These calculated values have been blurred a little, so none is exact.

If approximate r²SCAN (VASP, relaxed) is used for substitutional Se on Si site 2 (2 Ge and 2 Si neighbors) in layer 4 of the a-Ti$_{0.50}$(Si,Ge)0.50/Si$_{0.5}$Ge$_{0.5}$ interface (sample 13), the resulting segregation energy E$_{seg}$ from the bulk is -1.39 eV.
The E$_{bind}$ (neutral pair from neutral constituents, positive = bound) obtained with approximate HSE06 for an interstitial hydrogen atom complexed with a zinc vacancy in zinc-blende ZnSe (#216) is about 3.10 eV.
Result for a scandium atom occupying a hafnium lattice site complexed with a lanthanum atom occupying a hafnium lattice site in HfZrO$_4$ (#7, an ordered alloy) (remark: the host may rearrange around La_Hf–Sc_Hf(+1); the host may rearrange around La_Hf–Sc_Hf(0)), approximate r²SCAN level, (+1/0) defect level above the top of the valence band: -0.04 eV.
Turning to a nitrogen atom occupying an oxygen lattice site complexed with a magnesium atom occupying a titanium lattice site in anatase (TiO$_2$), the approximate HSE06 E$_{bind}$ ($\mathrm{Mg_{Ti}}$[−2] + $\mathrm{N_{O}}$[+2] -> ($\mathrm{Mg_{Ti}}$-$\mathrm{N_{O}}$)[0], positive = bound) amounts to 0.5 eV.
Density functional theory with approximate PBE0 puts the (−1/−3) defect level above the top of the valence band for a zinc atom occupying an aluminum lattice site complexed with a gallium atom occupying an aluminum lattice site in corundum (Al$_2$O$_3$) (remark: some electrons of Ga_Al–Zn_Al(-3) may be the host's own) at about 7.95 eV.
The E$_b$(sol–vac) (attraction positive) obtained with approximate r²SCAN for Mg migration by the vacancy mechanism in Ni (Fm-3m, fcc, on Ni's site, paired with a vacancy of Ni) is about 0.18 eV.
Approximate r²SCAN | an interstitial sodium atom in quartz (SiO$_2$) (#154) | metastable (+1/0) defect level above the top of the valence band | about 6.06 eV
Evaluating the VBM of SnTe relative to HfSiO$_4$ for SnTe(100) (Fm$\bar{3}$m) on a HfSiO$_4$(110) (I4$_1$/amd) substrate with approximate r²SCAN+rVV10 with HSE06 band edges gives about 5.0 eV.
For the CBM of In$_{0.0625}$Al$_{0.9375}$Sb relative to MgS$_{0.4375}$Te$_{0.5625}$ for the MgTe$_{0.5625}$S$_{0.4375}$/Al$_{0.9375}$In$_{0.0625}$Sb interface on a (110) GaSb substrate (remark: this method failed a lab check: barrier for electrons), the approximate HSE06 with spin–orbit coupling value is -0.1 eV.
At the approximate r²SCAN level, the E(d = 5.08 Å) − E(nearest pair) for q = -1 (lowest found) for a sulfur vacancy complexed with a tantalum atom occupying a molybdenum lattice site in molybdenite (MoS$_2$) (#194) is about 0.06 eV.
For Si/Si0.65625Ge0.34375 on Si0.65625Ge0.34375(110), we find the approximate HSE06 with spin–orbit coupling VBM of Si relative to Si$_{0.65625}$Ge$_{0.34375}$ to be about -0.1 eV.
The approximate r²SCAN with HSE06 band edges value of the Schottky barrier height for electrons for Ti$_5$Sn$_3$ deposited on AlGaN$_2$(0001) (remark: this method failed its lab check) is 0.91 eV.
Based on approximate PBE0, the (0/−2) defect level above the top of the valence band for an interstitial hydrogen atom complexed with an aluminum atom occupying a silicon lattice site in zircon-type ZrSiO$_4$ is estimated at about 5.81 eV.
Approximate HSE06 | interstitial C next to interstitial F in diamond cubic Si (Fd-3m) | (0/−1) defect level below the bottom of the conduction band | about -0.4 eV
Next is a titanium atom occupying an aluminum lattice site complexed with a germanium atom occupying an aluminum lattice site in α-Al$_2$O$_3$ (#167), where approximate HSE06 puts the E$_{bind}$ (neutral pair from neutral constituents, positive = bound) at about -0.17 eV.
